Estimates, from a fitted model

Columns: ML-estimated band gap [eV]; ML-estimated thermal conductivity k [W/(m K)]
P0.99Si0.01: 0.90, 16.2
CrO6SbBa2 (P21/c): 2.29, 3.39
RhRbO$_2$: 1.78, 5.4
CsLi$_{0.06}$W$_{1.94}$O$_6$ (Fd-3m): 2.89, 2.24
Cd$_{0.5}$Mg$_{0.5}$Se: 2.80, 3.71
Zn$_{0.09}$Hg$_{0.91}$Te: 0.15, 0.98
Li0.45K2.55B6O10F: 6.93, 1.90
Sr$_{0.049}$La$_{0.931}$FeO$_3$: 2.23, 5.3
Tl3RbK5BO9: 2.16, 1.15
V2Te1.9W0.1O9: 2.18, 1.86
In$_3$HCN$_2$O$_4$: 3.12, 3.30
CaKBr$_3$: 6.34, 0.98
Dy$_2$S$_{2.5}$O$_{0.5}$: 2.82, 2.03
SbSF: 2.44, 1.72
Al$_{0.9}$Ga$_{0.1}$CuSe$_2$: 2.53, 2.65
Y$_2$BAs$_3$O$_{12}$: 5.44, 4.24
Bi$_3$Tm$_6$CeS$_{15}$: 1.18, 0.80
La2CoSiO6 (P21/c): 2.71, 2.98
Rb$_2$CeP$_2$O$_8$: 2.52, 2.45
Tl$_2$ZnSe$_4$ (Fd-3m): 1.04, 0.75
KLa$_3$SiS$_7$: 3.16, 0.99
Ca$_6$H$_{12}$Ir$_6$O$_{24}$: 0.98, 3.60
Li$_{0.72}$Cu$_{1.28}$ZnSnS$_4$: 1.75, 2.35
InK$_3$As$_2$: 0.95, 1.27